Estimates, from a fitted model

compound | ML-estimated heat conductivity [W/(m K)]
Ir2WO6 [P42/mnm] | 10.0
Mg11Cu6H34 | 4.92
GeMg₃Te₄ [P4̄m2] | 1.22
F₈Li₂YYb | 2.94
Cu₃NbS₃.₇Se₀.₃ | 3.19
Mg₃Si₂Te₆ | 1.94
HoFe2P2 | 12.6
MoPd2 | 46.9
Cs3FeSb2Te2Cl7 | 0.395
Cu0.54Fe1.46O2 | 5.9
Cu₃NbS₃.₇₄Se₀.₂₆ [P4̄3m] | 3.37
Al₂Os₀.₀₃Ru₀.₉₇ | 11.4
PtS₆V₂ | 13.0
Al₅La₃O₁₂ | 6.8
B₃Ca₄ErTe₁₀ | 0.81
As₂Er₆Fe | 1.48